{"formula": "rhombohedral Hf4O24P6Sr", "sg": "R-3", "case": "Ti on the Hf site", "xc": "ML-HSE06", "remark": "further charges may be stable", "(0/-) defect level above the top of the valence band [eV]": 4.56}
{"formula": "Ca6Y2Po9", "sg": "C2/c", "xc": "ML-r2SCAN", "estimated bandgap [eV]": 1.39}